# Learned estimates of DFT results for real and hypothetical materials (not first-principles results)

formula, symmetry, functional, estimated band gap including spin-orbit coupling [eV]
K9Sc9UPa2Se24, R-3m, ML-r2SCAN+rVV10, 0.15
LiTl2AsTe2, No. 115, ML-HSE06, 0.30
Na5PaTe4Br2, No. 38, ML-r2SCAN+rVV10, 1.03
Sr2Sb3H2Pd3, No. 221, ML-HSE06, 0.00
Tl12SbAu3S12, No. 161, ML-HSE06, 1.64
C6H10Cl2N2, No. 2, ML-HSE06, 4.77
MnPt5Au6, No. 65, ML-r²SCAN, 0.00
Co2Ir3Pt4, C2/m, ML-r²SCAN, 0.00
Na16Y3Cr9Ir4S32, No. 2, ML-r²SCAN, 0.45
Sc4BiPTe2, No. 10, ML-r2SCAN+rVV10, 0.00
PbGa4O7, No. 15, ML-HSE06, 3.95
TaPdAs2, No. 129, ML-r²SCAN, 0.00
Zr2Ir5Al, No. 55, ML-r²SCAN, 0.00
K3Sr2NpO6, C2/m, ML-r2SCAN+U, 1.60
Fe2PdGe, No. 11, ML-r²SCAN, 0.00
Sr2WMoO6, No. 14, ML-r2SCAN+U, 1.14